{"compound": "YHgTeMoO6F3", "space_group": "P21", "method": "ML-DFT (r2SCAN)", "valence-band hole effective mass [m_0]": 3.9}
{"compound": "RbPbH3F6", "space_group": "R-3", "method": "ML-DFT (r2SCAN)", "valence-band hole effective mass [m_0]": 5.6}
{"compound": "SnHF5", "space_group": "C2/c", "method": "ML-r2SCAN+rVV10", "valence-band hole effective mass [m_0]": 8.6}
{"compound": "LaMn4O7", "space_group": "P21", "method": "ML-DFT (r2SCAN)", "valence-band hole effective mass [m_0]": 4.8}